At the ML-r2SCAN level, a (010) slab of Sr2Sc2Se5 (space group Cmc2_1, No. 36) shows an ionization potential of 5.50 eV.
At the ML-r2SCAN level, a (100) slab of K4Ca(CN2)3 (space group Im-3m, No. 229) shows an ionization potential of 2.82 eV.